Within ML-r²SCAN, NaBiO<sub>2</sub> (1 0 1) (space group Pbcm) is found to have an IP of 4.49 eV.
TeOF<sub>2</sub> (1 0 0) (space group Pca2<sub>1</sub>) was studied in ML-r2SCAN+rVV10, where its IP equals 7.97 eV.